Estimated by a model fitted to DFT

{"formula": "antifluorite Ir2P(100)/monoclinic Ni3Sn4(100) interface", "xc": "surrogate r2SCAN+rVV10", "interface separation energy [J/m^2]": 4.02}
{"formula": "hexagonal Ti(0001)/ε-GaSe(0001) interface", "xc": "surrogate r2SCAN+rVV10", "remark": "this method failed a lab check: work of separation", "interface separation energy [J/m^2]": 1.79}
{"formula": "Al3Sc(111)/LaOCl(001) (matlockite structure) stack", "xc": "surrogate r2SCAN+rVV10", "remark": "this method failed a lab check: a work of adhesion's change between two substrates", "work of interfacial separation per unit area [J/m^2]": 0.37}
{"formula": "K(110)/Sr-ended SrMoO3(001) (cubic perovskite structure) stack", "xc": "surrogate r2SCAN+rVV10", "remark": "this method has passed no lab check, and failed one on pairs that react", "work of interfacial separation per unit area [J/m^2]": 0.37}
{"formula": "Fddd Ag2SO4(001) on Pnma LaYO3(110)", "xc": "surrogate r2SCAN+rVV10", "interface separation energy [J/m^2]": 1.45}
{"formula": "Hf(0001) on B-ended YB2(0001) (aluminium diboride structure)", "xc": "surrogate r2SCAN+rVV10", "remark": "this method has passed no lab check, and failed one on pairs that react", "work of interfacial separation per unit area [J/m^2]": 7.56}
{"formula": "hexagonal V2AlC(0001)/cubic RuAl(111) interface", "xc": "surrogate r2SCAN+rVV10", "interface separation energy [J/m^2]": 5.43}
{"formula": "orthorhombic TiGe2(001)/tetragonal GeO2(101) interface", "xc": "surrogate r2SCAN+rVV10", "remark": "this method failed a lab check: work of separation", "interface separation energy [J/m^2]": 2.15}
{"formula": "hexagonal NbN(10-10)/D03-ordered Fe3Al(100) interface", "xc": "surrogate r2SCAN+rVV10", "interface separation energy [J/m^2]": 4.46}
{"formula": "trigonal Cs2PtC2(11-20)/rhombohedral Al2O3(01-12) interface", "xc": "surrogate r2SCAN+rVV10", "interface separation energy [J/m^2]": 0.83}
{"formula": "B2 PrCd(100)/rhombohedral B13C2(01-12) interface", "xc": "surrogate r2SCAN+rVV10", "interface separation energy [J/m^2]": 3.88}
{"formula": "face-centered cubic Au(110)/B1 NaH(100) interface", "xc": "surrogate r2SCAN+rVV10", "remark": "this method failed a lab check: work of separation", "interface separation energy [J/m^2]": 1.14}